At the ML-DD-RSH-CAM level, interstitial H in Be2GeON2 [Cc] (remark: further charges may be stable) shows a transition level above valence band (+1/0) of 4.66 eV. At the ML-r2SCAN+rVV10 with HSE06 band edges level, 1L-BiOCl supported on VTe$_{2}$ (remark: this method failed a lab check) shows an electron barrier of 0.18 eV. According to ML-HSE06, a native F interstitial in orthorhombic SrNiF$_{4}$ [No. 36] (remark: further charges may be stable) has a transition level above valence band (0/-1) of 1.46 eV. At the ML-r2SCAN level, Hf4PtAg [P4/mmm] shows a predicted band gap of 0.00 eV. At the ML-HSE06 level, amorphous silicon-selenium (26 at.% Si and 74 at.% Se) (remark: a learned potential made the glass) shows a predicted gap without tail states of 2.79 eV. According to ML-r2SCAN+rVV10 with HSE06 band edges, Au(111)/Sb$_{2}$O$_{3}$(100) (valentinite structure) has an electron barrier of 1.55 eV. According to ML-r2SCAN, hexagonal ZrPtAu [No. 194] has a plasma frequency of 4.80 eV. According to ML-r2SCAN, monoclinic InGa$_{2}$AlO$_{6}$ [No. 8] has a static dielectric constant of 10.3. At the ML-r2SCAN+rVV10 level, a bilayer of Sb$_{2}$O$_{2}$Se (remark: this method failed a lab check) shows a work of separation of 0.376 J/m². According to ML-r2SCAN, orthorhombic RbSr$_{4}$Cu$_{2}$BiO$_{7}$ [No. 63] has a predicted band gap of 1.75 eV. At the ML-r2SCAN level, triclinic BaLa$_{2}$HfNb$_{2}$O$_{10}$ [No. 2] shows an electronic permittivity of 5.84. According to ML-r2SCAN, amorphous Si-B-P-Y-O (cation ratio Si:B:P:Y = 51:22:16:11) (remark: a learned potential made the glass) has a static dielectric constant of 4.93.